Machine-learning estimates, not calculations

Crystal, Case, Method, Remark, Result
bixbyite Sc2O3, lithium replacing a scandium atom next to a molybdenum atom occupying a scandium site, ML-estimated HSE06, shallow levels aren't counted, position of the +1/0 level above the VBM 2.33 eV
Ge-I, Be on Ge's site next to F on Ge's site, ML-HSE06, shallow levels aren't counted, "0/-1 level, VBM-referenced 0.59 eV"